| formula | space group | system | functional | remark | ionisation energy [eV] |
|---|---|---|---|---|---|
| Al3 Cr3 O24 Pu3 Si4 | P-1 | (001)-oriented surface | ML-r2SCAN+U | - | 6.45 |
| P1 Pb1 Se4 Tl1 | Pna21 | (320)-oriented surface | ML-r²SCAN | - | 5.26 |
| Al2 Ba2 O10 Sn1 Y2 | P21/c | (010)-oriented surface | ML-r²SCAN | - | 4.90 |
| Al1 Ge1 O1 Y1 | P63mc | (10-11)-oriented surface | ML-r²SCAN | - | 3.90 |
| CaCrO4·H2O | Pbca | (001)-oriented surface | ML-r²SCAN | - | 7.52 |
| Ba1 H6 K1 Lu1 | P-6m2 | (0001)-oriented surface | ML-r2SCAN+rVV10 | - | 3.64 |
| Li1 O2 Y1 | R-3m | (0001)-oriented surface | ML-r2SCAN+rVV10 | - | 4.76 |
| As1 Br1 Cd1 Zn1 | Pmma | (101)-oriented surface | ML-r²SCAN | - | 5.54 |
| Li1 S2 Tb1 | R-3m | (0001)-oriented surface | ML-r²SCAN | 4f levels left out | 4.96 |
| As1 O5 Ta1 | P4/n | (112)-oriented surface | ML-r2SCAN+rVV10 | - | 8.49 |
| ZnMgSe2 | Pmc21 | (100) surface | ML-r²SCAN | - | 6.34 |
| GeSe | Cmcm | (010) surface | ML-r2SCAN+rVV10 | - | 4.64 |
| Al1 Ca1 Cr1 O4 | P21/m | (010)-oriented surface | ML-r²SCAN | - | 3.86 |
| VAs2O7 | Fdd2 | (010) surface | ML-r²SCAN | - | 7.35 |
| KPa3O8 | R-3m | (10-14) surface | ML-r²SCAN | - | 6.02 |
| Cr3H3SiCO6 | P-3 | (0001)-oriented surface | ML-r2SCAN+U+rVV10 | - | 6.03 |
| Cd5 S1 Sc9 Te22 Y3 | Pm | (001)-oriented surface | ML-r2SCAN+rVV10 | - | 5.60 |
| As1 Br1 Ca1 Ra1 | R-3m | (01-18)-oriented surface | ML-r2SCAN+rVV10 | - | 3.66 |
| Hg2 In1 K1 S4 | P21/c | (10-1)-oriented surface | ML-r²SCAN | - | 5.56 |
| Cs2CdSnTe4 | Fddd | (111) surface | ML-r²SCAN | - | 4.38 |
| Ag1 Ba1 Tb1 Te3 | Cmcm | (001)-oriented surface | ML-r2SCAN+rVV10 | 4f levels left out | 4.81 |
| Br5 Na2 P1 | P-1 | (001)-oriented surface | ML-r2SCAN+rVV10 | - | 6.59 |
| H1 N1 Sr2 | Fd-3m | (100)-oriented surface | ML-r²SCAN | - | 2.75 |
| Co1 Mn1 O6 Sb2 | C2/c | (40-1)-oriented surface | ML-r2SCAN+U | - | 5.35 |
| Ge1 O6 Pt2 Sr1 | P2/m | (11-1)-oriented surface | ML-r²SCAN | - | 5.03 |
| H2 Mg1 | Cmce | (101)-oriented surface | ML-r²SCAN | - | 6.11 |
| Ag1 Cs1 F5 Gd1 | P21/c | (11-1)-oriented surface | ML-r²SCAN | - | 5.61 |
| NbO(AsO4) | P212121 | (010) surface | ML-r²SCAN | - | 8.79 |
| BeZnSi2As4 | Pc | (111) surface | ML-r²SCAN | - | 5.23 |
| Fe2As3S | P21 | (001) surface | ML-r²SCAN | - | 5.11 |
| Cd1 Sb2 | Pna21 | (010)-oriented surface | ML-r²SCAN | - | 4.68 |
| Pb3ZnO4 | P-43n | (210) surface | ML-r²SCAN | - | 4.92 |